# Output of a DFT surrogate for real and hypothetical materials

compound  symmetry  method  density of states at the Fermi level with spin-orbit coupling [per eV per atom]
rhombohedral Pt$_{3}$V$_{3}$Sn$_{2}$  R32  ML-r²SCAN  0.47
rhombohedral SrCa$_{2}$Pd$_{3}$Pt$_{6}$  R$\bar{3}$m  ML-r²SCAN  0.57
monoclinic MnPd$_{3}$Sb  C2/c  ML-r²SCAN  0.39
cubic TaCoNiZn  F$\bar{4}$3m  ML-r²SCAN  0.23
trigonal Pt$_{3}$AsTe$_{5}$  P31m  ML-r²SCAN  0.33
tetragonal NiPdAu$_{2}$  P4/mmm  ML-r²SCAN  0.7
tetragonal NaSr$_{2}$Al$_{2}$SnAu$_{4}$  P4/nmm  ML-r²SCAN  0.38
monoclinic Ag$_{4}$GeB  P2/m  ML-r²SCAN  0.24
hexagonal NiPt$_{2}$InTe$_{2}$  P6$_{3}$/mmc  ML-r²SCAN  0.45
Mn4Al9CrAs2Pt4  Amm2  ML-r²SCAN  0.30
tetragonal Be$_{3}$Sn$_{2}$N$_{2}$  I4/mmm  ML-r²SCAN  0.17
cubic VHgTeS$_{2}$  F$\bar{4}$3m  ML-r2SCAN+rVV10  0.31